# Surrogate-model predictions for known or invented materials (not calculations)

Calculations on the interface between V₂Ga₅ and AlGaN₂(0001̄) with ML-DFT-r2SCAN yield an interfacial energy per unit area (γ_int) of 1.6 J/m2.